These calculated values have been blurred a little, so none is exact

Task: estimate the approximate HSE06 result for substitutional N on the O site and a single Mg atom replacing Hf on neighbouring sites in polar orthorhombic HfO2 (remark: the host may rearrange around Mg_Hf–N_O(+5); Mg_Hf–N_O(+5) may not be converged).
Answer: thermodynamic +5/+3 level above the valence band 0.62 eV

Task: estimate the approximate HSE06 result for the nearest-neighbour configuration of substitutional Ca on the Al site and a vacancy left by a missing Al atom in α-Al2O3 (remark: Ca_Al–v_Al(+3) can rearrange into a lower defect; the host may rearrange around Ca_Al–v_Al(+3); Ca_Al–v_Al(+2) can rearrange into a lower defect; the host may rearrange around Ca_Al–v_Al(+2); Ca_Al–v_Al can rearrange into a lower defect).
Answer: location of ε(+3/+2) above the valence band edge -0.27 eV

Q: What does approximate HSE06 give for Ca on Y's site next to a vacancy of O in bixbyite Y2O3?
A: The location of ε(+1/0) above the valence band edge is 3.63 eV.